These calculated values have been blurred a little, so none is exact

## monoclinic HfO2 [P21/c], one Ca atom in place of a host Hf atom immediately neighbouring W occupying one Hf site
approximate HSE06 results
remark: the host may rearrange around Ca_Hf–W_Hf(+2); the host may rearrange around Ca_Hf(0)
energy released by the reaction Ca_Hf(0) + W_Hf(+2) → Ca_Hf–W_Hf(+2): 0.09 eV

## zinc-blende GaP, Cd substituting for Ga and Mg on the Ga sublattice on neighbouring sites
approximate HSE06 results
binding energy of the pair in charge state 0: 0.08 eV

## zircon, ZrSiO4, H_i defect adjacent to a vacancy on the Zr sublattice
approximate HSE06 results
remark: the host may rearrange around v_Zr–H_i(+2); a lower state of v_Zr–H_i(+2) may be missing; the host may rearrange around v_Zr(+1); a lower state of v_Zr(+1) may be missing
binding energy evaluated at the valence band's top: 1.93 eV

## HfZrO4 [Pc], nearest-neighbor pair of yttrium replacing a zirconium atom and a tantalum atom occupying a hafnium site, an ordered alloy
approximate HSE06 results
binding energy (positive if they attract) (Ta_Hf(0) + Y_Zr(-1) → Ta_Hf–Y_Zr(-1)): 0.2 eV

## tetragonal SrTiO3 [I4/mcm], V_Sr-H_i complex
approximate HSE06 results
remark: sensitive to the host's soft mode; the perfect host can distort, which the reference lacks; the host may rearrange around v_Sr–H_i(+1); the host may rearrange around v_Sr(0)
binding energy for E_F pinned at the host's own trapped hole's level: 0.45 eV

## rutile TiO2, V_O-V_Ti complex
approximate HSE06 results
remark: sensitive to the host's soft mode; the host may rearrange around v_O–v_Ti(+1); the host may rearrange around v_Ti(-1)
binding energy for v_O(+2) + v_Ti(-1) → v_O–v_Ti(+1): 1 eV

## bulk 2H-WS2, Cl-on-S substitution paired with Ta on the W sublattice at nearest-neighbour distance
approximate HSE06 results
binding energy (positive if they attract) (between neutral defects): 1.98 eV

## rhombohedral LaAlO3 [R-3c], first-neighbour pair formed by Ca occupying one La site and substitutional Sr on the La site
approximate HSE06 results
binding energy (Fermi level at the valence band's top): -0.01 eV

## β-Si3N4, O interstitial beside a Si vacancy
approximate HSE06 results
remark: v_Si–O_i(+2) can rearrange into a lower defect; v_Si–O_i can rearrange into a lower defect; v_Si can rearrange into a lower defect
energy gain upon v_Si(0) + O_i(+1) + h⁺ → v_Si–O_i(+2): 4.38 eV

## cubic CdTe, P on the Te sublattice in the first coordination shell of substitutional As on the Te site
approximate HSE06 results
equilibrium binding energy at mid-gap: -0.56 eV

## alpha-quartz SiO2, Ga on Si's site next to interstitial K
approximate HSE06 results
binding energy (positive if they attract) (Ga_Si(0) + K_i(+1) → Ga_Si–K_i(+1)): 0.29 eV

## 3C-SiC, B occupying one C site immediately neighbouring B substituting for C
approximate HSE06 results
pair binding energy (B_C(-1) + B_C(-1) → B_C–B_C(-2)): -0.81 eV

## wurtzite ZnO, 1NN complex of a vacant Zn site with N substituting for O
approximate HSE06 results
remark: N_O–v_Zn(+3) can rearrange into a lower defect; N_O–v_Zn can rearrange into a lower defect; the host may rearrange around N_O(+3)
binding energy when E_F lies at the valence band's top: 5.16 eV

## bixbyite Sc2O3, N at an O site paired with Zr replacing a Sc atom
approximate HSE06 results
binding energy of the pair in charge state 0: 0.57 eV

## monoclinic ZrO2 [P21/c], complex of a Mg_Zr substitution and a Si_Zr substitution
approximate HSE06 results
binding energy of the complex formed via Mg_Zr(-2) + Si_Zr(0) → Mg_Zr–Si_Zr(-2): 0.28 eV

## orthorhombic Si2N2O, 1NN complex of O occupying one N site with an empty N lattice site
approximate HSE06 results
remark: v_N can rearrange into a lower defect
fixed-charge binding energy (q = 0): 1.67 eV

## wurtzite AlN, Si_Al substitution next to substitutional yttrium on the aluminum sublattice
approximate HSE06 results
binding energy, neutral complex from neutral partners: 0.36 eV

## rock-salt MgO, B on the Mg site next to a vacant O site
approximate HSE06 results
remark: B_Mg–v_O can rearrange into a lower defect
complex binding energy with E_F at mid-gap: 0.56 eV

## InGaZnO4 [P2/m], complex of W replacing an In atom and a Zn vacancy, an ordered alloy
approximate HSE06 results
energy lowering upon pairing, W_In(+2) + v_Zn(-2) → W_In–v_Zn(0): 1.72 eV

## bulk 2H-WSe2, Cl on Se's site next to a vacancy of W
approximate HSE06 results
binding energy (positive if they attract) (Cl_Se(0) + v_W(-2) → Cl_Se–v_W(-2)): 2.31 eV

## theta-Al2O3, Hf on Al's site next to Hf on Al's site
approximate HSE06 results
pair binding energy for a Fermi level at the valence band's top: -0.48 eV

## silicon, complex of a Sb_Si substitution and substitutional tin on the silicon sublattice
approximate HSE06 results
binding energy when E_F lies at mid-gap: 0.15 eV

## monoclinic Ga2O3, complex of aluminum on the gallium site and titanium at a gallium site
approximate HSE06 results
binding energy of the complex formed via Al_Ga(0) + Ti_Ga(+1) → Al_Ga–Ti_Ga(+1): -0.16 eV

## germanium, nearest-neighbor pair of a F_i interstitial and a B_Ge substitution
approximate HSE06 results
binding energy (positive if they attract) (B_Ge(-1) + F_i(+1) → B_Ge–F_i(0)): 0.33 eV